Task: estimate the ML-PBEsol result for orthorhombic Ir2 W1 (Pnma).
Answer: resistivity ρ at 300 K 18 μΩ-cm

Q: What does ML-PBEsol give for cubic Fe1 Mn1 N10 Sm6 Th2 (Pm3̄m)?
A: The resistivity ρ at 300 K is 54 μΩ-cm.

Q: What does ML-r²SCAN give for La3MnO (Pm-3m)?
A: The resistivity ρ at 300 K is 55 μΩ-cm.

Q: What does ML-PBEsol give for hexagonal Ge6 Hf1 Ni6 (P6/mmm)?
A: The resistivity ρ at 300 K is 36 μΩ-cm.